Surrogate-model predictions for known or invented materials:

We ran ML-r2SCAN meta-GGA on tetragonal RhPtTi (space group I4/mmm, no. 139) and found that its lowest plasmon is 11.1 eV. We ran ML-r2SCAN meta-GGA on hexagonal Sr6Ca5ZnSi19 (space group P6/mmm, no. 191) and found that its lowest plasmon is 13.6 eV. When MnSi13SnGe2 (space group Fm-3m) is calculated with ML-r2SCAN meta-GGA, the lowest plasmon is 17.5 eV. When SeIrGe2 (space group P21/m) is calculated with ML-r2SCAN meta-GGA, the lowest plasmon is 19.7 eV. When orthorhombic Sc3Cr3Ge2Si (space group Amm2, no. 38) is calculated with ML-r2SCAN meta-GGA, the lowest plasmon is 17.0 eV. When cubic Sm4GaSe3 (space group Pm-3m, no. 221) is calculated with ML-r2SCAN+rVV10, the lowest plasmon is 14.7 eV. When orthorhombic Zr3TaN4 (space group Cmmm, no. 65) is calculated with ML-r2SCAN meta-GGA, the lowest plasmon is 3.6 eV. We ran ML-r2SCAN meta-GGA on trigonal Ca3La2FeAs4Pt4 (space group P-3m1, no. 164) and found that its lowest plasmon is 13.9 eV.